A fitted model's guesses (not simulated directly).

ML-r2SCAN meta-GGA predicts that KPtAtO6 (P312) (at 300 K) has an isotopically pure lattice thermal conductivity of 6 W/m-K. ML-r2SCAN meta-GGA gives Au<sub>2</sub>SrS<sub>4</sub> (I4<sub>1</sub>/a, #88) (300 K) an isotopically pure lattice thermal conductivity of 8 W/m-K. ML-r2SCAN+U predicts that PdSi<sub>23</sub>O<sub>48</sub> (C2, #5) (300 K) has an isotopically pure lattice thermal conductivity of 2.4 W/m-K. ML-r2SCAN+U predicts that Ti<sub>2</sub>NiHgO<sub>6</sub> (C2/c, #15) (300 K) has an isotopically pure lattice thermal conductivity of 3 W/m-K.